These calculated values have been blurred a little, so none is exact

compound, case, method, diffusion barrier (along [0 0 1]) [eV]
monoclinic HfO2, "La(Hf) diffusing via V(Hf), q = -5", approximate HSE06, 2.85